Approximate values from a learned model (not simulated directly).

AcAgO2 (#194), Mg incorporated on the Ag sublattice | ML-r²SCAN with HSE06 band edges (remark: further charges may be stable) | acceptor level (0/-) above Ev: 2.98 eV
LaAu3Ge2(3 1 0) surface (#12) | ML-RPBE | adsorption energy of atomic carbon at the GGA-RPBE level: 3.39 eV
Ga4SnSe7 (Pc), interstitial Se, in the growth that favours it most | ML-r²SCAN with HSE06 band edges (remark: further charges may be stable) | E_form (EF at midgap): 1.50 eV
ZrOs/c-BN(001) Schottky junction | ML-r²SCAN with HSE06 band edges (remark: this method failed a lab check) | Schottky barrier height for electrons: 3.35 eV